Estimates, from a fitted model

Columns: ML-estimated band gap [electron volts]; ML-estimated shear modulus μ [GPa]
Nb(OF)2 3.7 35
RbNaSe 2.7 11
Ba2Sb0.4As1.6S5 2.0 16
CdTe0.9Se0.1O4 3.2 40
K3Y0.97Ce0.03P2O8 7.6 31
Fe2SI2O11 2.3 25
NaAuC2N2 (No. 148) 3.4 10
KBiAs2S6 1.8 12
Ca5Ga2O4 1.5 45
Zn0.22Cd0.78Te 1.6 16
Cu1.33Ag0.67ZnSiS4 3.0 30
Cs0.2Rb0.8Mg2BCl2O3 7.2 16
Ge2V2Cd2Se3 0.66 31
Cs8SN2 1.0 4.9
Ba1.3Ca0.7NiOsO6 0.46 51
RbTb9(Cd2Se9)2 1.9 20